Formula & Symmetry & System & Method & Remark & E(1−/0) - E$_{VBM}$ [eV] \\
\hline
hexagonal BaGeSi$_{3}$O$_{9}$ & P-6c2, No. 188 & substitutional gallium impurity at the germanium site & ML-r2SCAN with HSE06 band edges & further charges may be stable & 1.6 \\